## Nb2AlC on Si(001)
ML-r2SCAN with HSE06 band edges results
remark: this method failed a lab check
n-type SBH: 0.29 eV

## PtSb on a GaSb(110) substrate
ML-r2SCAN with HSE06 band edges results
remark: this method failed a lab check
n-type SBH: 0.43 eV

## AuCu on an AlN(10-10) substrate
ML-r2SCAN with HSE06 band edges results
remark: this method failed a lab check
n-type SBH: 3.19 eV

## Au2Pb on a GaN(000-1) substrate
ML-r2SCAN with HSE06 band edges results
remark: this method failed a lab check
n-type SBH: 2.05 eV

## Nb3Au on Ge(001)
ML-r2SCAN with HSE06 band edges results
remark: this method failed a lab check
n-type SBH: 0.49 eV

## Ti2Cu3 on a ZnTe(001) substrate
ML-r2SCAN with HSE06 band edges results
remark: this method failed a lab check
n-type SBH: 1.11 eV

## CuAl2 on a Si(001) substrate, with Ti segregated at the interface
ML-r2SCAN with HSE06 band edges results
remark: this method failed a lab check
n-type SBH: 0.41 eV

## Cu3Se2 on a Ge(110) substrate
ML-r2SCAN with HSE06 band edges results
remark: this method failed a lab check
n-type SBH: 0.55 eV

## WRh3 on a ZnTe(001) substrate
ML-r2SCAN with HSE06 band edges results
remark: this method failed a lab check
n-type SBH: 1.54 eV

## ScSn2 on 4H-SiC(0001)
ML-r2SCAN with HSE06 band edges results
remark: this method failed a lab check
n-type SBH: 1.26 eV

## NbGe2 on Ge(110)
ML-r2SCAN with HSE06 band edges results
remark: this method failed a lab check
n-type SBH: 0.58 eV

## RhSb on InGaAs2(001)
ML-r2SCAN with HSE06 band edges results
remark: this method failed a lab check
n-type SBH: 0.04 eV

## Ti5Sn3 on a GaN(000-1) substrate
ML-r2SCAN with HSE06 band edges results
remark: this method failed a lab check
n-type SBH: 0.84 eV

## NiZn on a c-BN(110) substrate
ML-r2SCAN with HSE06 band edges results
remark: this method failed a lab check
n-type SBH: 2.68 eV

## TiFe on a 3C-SiC(001) substrate
ML-r2SCAN with HSE06 band edges results
remark: this method failed a lab check
n-type SBH: 0.27 eV

## CuZn on a BP(110) substrate
ML-r2SCAN with HSE06 band edges results
remark: this method failed a lab check
n-type SBH: 1.40 eV